Please note that all values here are machine-learned estimates of the indicated method's results, not actual calculations or measurements. Some random noise has been added.

With exchange and correlation described by estimated HSE06, the Eb (neutral defects, energy cost of separating the pair) for the C–Co complex (CGe–CoSi) in zincblende SiGe (an ordered alloy) is 0.6 eV.
The estimated HSE06 value of the pairing energy (neutral defects, positive if bound) for a N–Ru defect pair (N$_{Ge}$–Ru$_{i}$) in zinc-blende SiGe (an ordered alloy) is 1.53 eV.
If estimated HSE06 is used for Br on a lattice site neighboring Y on a lattice site (Br_Ge–Y_Ge) in diamond-cubic germanium, the resulting association energy (positive if bound) for neutral defects is about 3.0 eV.
Estimated HSE06 cumulative binding energy for a vacancy with one Mg and one Zn on neighbouring lattice sites in diamond cubic Si (Fd-3m) (remark: all defects neutral): about 4.26 eV.
The value we adopt for the estimated HSE06 E$_{bind}$ (neutral pair from neutral constituents, > 0 is attractive) of Cd on Si's site next to Pt on Si's site in zinc-blende SiGe (F-43m, an ordered alloy) is 0.3 eV.
The binding energy of the complex (neutral defects, > 0 is attractive) for a substitutional Ag atom complexed with a Zn interstitial defect (Ag_Ge–Zn_i) in diamond-cubic Ge, according to estimated HSE06, is 1.6 eV.
Turning to a single SbS2V defect in diamond-cubic Ge (Fd-3m), the estimated HSE06 total neutral-cluster binding energy amounts to about 6.2 eV.
Property: pairing energy for neutral pair from neutral constituents (positive means attraction); system: the Pt interstitial adjacent to the N interstitial in diamond cubic silicon (Fd-3m); estimated HSE06 value: about 1.63 eV.
Applied to Ti on Ge's site next to interstitial Mo in diamond-cubic Ge (Fd-3m), estimated HSE06 gives the binding energy of the complex (> 0 is attractive) for neutral defects as 1.8 eV.
Going by estimated HSE06, the binding energy (neutral pair from neutral constituents, positive means attraction) for S on Ge's site next to interstitial Ta in zinc-blende SiGe (F-43m, an ordered alloy) should be 1.4 eV.
The estimated HSE06 binding energy (positive if they attract) (between neutral defects) for a defect pair of a Si monovacancy and a substitutional Na impurity at the Ge site in zinc-blende Si₀.₅Ge₀.₅ (F4̄3m, ordered alloy) is about 2.9 eV.
